{"formula": "strontium vanadium oxide (Sr2V2O7)", "sg": "P-1", "case": "(100) slab, from the bulk band edges", "xc": "ML-hybrid DFT (HSE06)", "E_vac − E_VBM [eV]": 8.11}
{"formula": "barium zirconium vanadium oxide (BaZrV2O8)", "sg": "P-3m1", "case": "(0001) slab, from the bulk band edges", "xc": "ML-DFT (r2SCAN)", "E_vac − E_VBM [eV]": 5.84}